Estimated by a model fitted to DFT

According to ML-estimated HSE06, Sc on Hf's site next to interstitial Na in m-HfO2 has a binding energy for Sc_Hf(-1) + Na_i(0) → Sc_Hf–Na_i(-1) of 0.35 eV.
According to estimated HSE06 hybrid DFT, substitutional phosphorus on the gallium site next to interstitial vanadium in gallium(III) nitride (GaN) has a complex binding energy (> 0 is attractive) for (P(Ga)-vanadium(i)) (q = +2) formed from P(Ga) (q = +2) + vanadium(i) (q = 0) of 0.77 eV.
At the ML-estimated HSE06 level, a Pd_Si substitution beside P replacing a Si atom in Si-I shows a binding energy of the complex formed via P_Si(+1) + Pd_Si(0) → P_Si–Pd_Si(+1) of 0.54 eV.
According to ML-HSE06, H on C's site next to Sn on C's site in C (Fd-3m) has a binding energy of the +1 complex of 5.57 eV.
According to estimated HSE06, a nearest-neighbor pair of interstitial Be and Nb at a Si site in α-quartz SiO2 has a binding energy (attraction positive) for Nb_Si(0) + Be_i(+2) → Nb_Si–Be_i(+2) of 0.49 eV.
According to surrogate HSE06, the first-neighbour pair formed by Cl occupying one Si site and the Mg_Si substitutional defect in 4H-SiC has a neutral complex dissociation energy of 3.93 eV.
According to ML-estimated HSE06, an extra Li atom between lattice sites in the first coordination shell of the F-on-O substitution in beta-Ga2O3 (C2/m) has a binding energy of the neutral pair of -0.39 eV.
At the ML-estimated HSE06 level, the Cl interstitial immediately neighbouring Hf substituting for Al in wurtzite AlN shows a neutral complex dissociation energy of 2.98 eV.
According to estimated HSE06, the Be_Zn-Cl_O pair in wurtzite ZnO has a binding energy (positive if they attract) (between neutral defects) of 0.41 eV.
At the ML-HSE06 level, Be on Al's site next to P on O's site in rhombohedral perovskite LaAlO3 shows a binding energy associated with Be_Al(-1) + P_O(+5) → Be_Al–P_O(+4) of 2.79 eV.
At the ML-predicted HSE06 level, the Re_Cu-Li_i complex in cuprite Cu2O shows a stabilization energy of the pair in Re_Cu(+1) + Li_i(+1) → Re_Cu–Li_i(+2) of -0.45 eV.
At the ML-predicted HSE06 level, the Al_B-Ga_B complex in BN (F-43m) shows a binding energy at E_F = the conduction band's bottom of -0.12 eV.